Predictions of a model fitted to DFT for possibly hypothetical materials (not calculations):

Formula & Theory & Predicted band gap [eV] \\
\hline
breathing pyrochlore Cr4InLiS8 & ML-r2SCAN+U & 1.3 \\